The ML-estimated atomic volume of La3Ge2Br3O7 (P21, No. 4) is of order 17.66 Å³.

The ML-estimated Debye temperature θ_D of KAs3 is of order 222 K.

The ML-estimated atomic volume of ReNa3O4 is of order 11.97 Å³.

The ML-estimated bandgap of LaBiO2N is of order 1.43 eV.

The ML-estimated Debye temperature θ_D of Co3SrN is of order 358 K.

The ML-estimated fusion temperature of Nd26In9Ni8 is of order 880 kelvins.

The ML-estimated lattice contribution to the thermal conductivity of ZnAg2GeTe4 is of order 3.37 W/(m K).

The ML-estimated static dielectric constant ε_s of Sr1.98Ca0.02BiNbPr0.016O6.032 is of order 89.